Rough figures, taken from calculations and perturbed at random

approximate HSE06 predicts that F substituting for O paired with a single Ca atom replacing Hf at nearest-neighbour distance in monoclinic HfO2 (remark: the host may rearrange around Ca_Hf–F_O(+1); the host may rearrange around Ca_Hf(0)) has a complex binding energy, Ca_Hf(0) + F_O(+1) → Ca_Hf–F_O(+1) of 0.11 eV. approximate HSE06 gives the nearest-neighbour configuration of one Hf atom in place of a host Al atom and a single F atom replacing O in sapphire (Al2O3) a pair binding energy (F_O(-1) + Hf_Al(0) → F_O–Hf_Al(-1)) of 2.17 eV. approximate HSE06 predicts that the Hf_Ge-Y_Ge complex in α-quartz GeO2 (remark: the host may rearrange around Hf_Ge–Y_Ge(+2); Y_Ge can rearrange into a lower defect; the host may rearrange around Y_Ge(+2); a lower state of Y_Ge(+2) may be missing) has an equilibrium binding energy at the host's own trapped hole's level of 0.64 eV. approximate HSE06 gives the first-neighbour pair formed by Si occupying one Hf site and a vacancy left by a missing Hf atom in hafnon, HfSiO4 (remark: the host may rearrange around Si_Hf–v_Hf(+3); the host may rearrange around v_Hf(+2)) an association energy for Si_Hf(+1) + v_Hf(+2) → Si_Hf–v_Hf(+3) of 1.82 eV. approximate HSE06 predicts that the nearest-neighbour pair of a single N atom replacing C and the Sc-on-Si substitution in 4H-SiC (P63mc) has a binding energy (positive if they attract) (between neutral defects) of 3.98 eV. approximate HSE06 gives aluminum substituting for silicon paired with an O_i interstitial in diamond cubic Si (Fd-3m) a binding energy for E_F pinned at the valence band's top of 0.13 eV. approximate HSE06 gives Sc at a site normally held by Hf adjacent to W occupying one Hf site in HfZrO4 (Pc) (an ordered alloy) (remark: the host may rearrange around Sc_Hf(+1)) a Fermi-level-dependent binding energy at the host's own trapped hole's level of -0.41 eV. approximate HSE06 predicts that a missing Ga atom beside a Li_Zn substitution in InGaZnO4 (P2/m) (an ordered alloy) (remark: the host may rearrange around Li_Zn–v_Ga(+1); Li_Zn–v_Ga can rearrange into a lower defect; the host may rearrange around v_Ga(0); v_Ga can rearrange into a lower defect) has a pair binding energy at total charge +1 of 2.46 eV.